NbMnSi (#107), (103)-oriented surface by ML-RPBE → energy of hydrogen adsorption with the revised Perdew–Burke–Ernzerhof (RPBE) functional -0.7 eV
AlScSi2 (#119) by ML-r2SCAN → E_f -0.4 eV/atom
Zr2Ti3B2Pd8 (C2/m) by ML-r2SCAN → E_f -0.6 eV/atom
a-NbO1.82N0.45/4H-SiC interface by ML-r²SCAN with hybrid band edges (remark: a learned potential made the glass; this method failed a lab check) → conduction band offset (insulator relative to the semiconductor) -0.6 eV
Sn(100)/rutile-structured GeO2(100) interface by ML-r²SCAN+rVV10 with HSE06 band edges → Schottky barrier height for electrons -0.3 eV
a-SiO2/a-HfO2 interface with Pr–Y oxide interlayer (cation ratio 50:50) by ML-r2SCAN (remark: a learned potential made the glass; this method failed a lab check; the HfO2 is largely crystalline) → change in threshold voltage -0.53 V
β-Ga1.5Al0.5O3/β-In0.5Al1.5O3 heterojunction grown on β-AlIn0.25Ga0.75O3(−201) by an ML model of a dielectric-dependent hybrid + spin-orbit coupling (remark: this method failed a lab check) → conduction band offset of the second layer with respect to the first layer 0.7 eV
Ge2TeSe (#160), nitrogen at the tellurium position (NTe) by ML-HSE06 (remark: further charges may be stable) → (−/0) charge transition level above the VBM 0.0 eV
a-Hf0.57Si0.09N0.26H0.08 (2.582 g/cc) by ML-r²SCAN+rVV10 (remark: a learned potential made the glass) → Young's modulus 189 GPa
EuLiPSe4 (#40) by ML-r²SCAN+rVV10 (remark: without LO-TO splitting) → highest-frequency Γ mode without LO–TO splitting 464 cm-1
amorphous TiO2/SrO-doped SiO2 (6 mol% TiO2 and 4 mol% SrO) by ML-r²SCAN+rVV10 (remark: a learned potential made the glass) → material density 2.4 g/cc
Pt3Sn(111)/NiGe(011) interface by ML-r²SCAN+rVV10 (remark: this method failed a lab check) → W_sep 2.5 J/m²